Q: What does ML-r2SCAN+U give for BeCoSeO6 [P-31c] (remark: without LO-TO splitting)?
A: The highest zone-center phonon is 798 cm⁻¹.

Task: estimate the ML-DFT (r2SCAN) result for CuNi5O6 [C2/m] (remark: without LO-TO splitting).
Answer: highest zone-center phonon 529 cm⁻¹

Task: estimate the ML-hybrid DFT (HSE06) result for Ca2Sc2O5 [R-3m].
Answer: estimated band gap 5.1 eV

Task: estimate the ML-r2SCAN+U, without spin-orbit coupling, over all directions result for Bi2CoPbO6 [C2/m].
Answer: electron effective mass 0.7 electron masses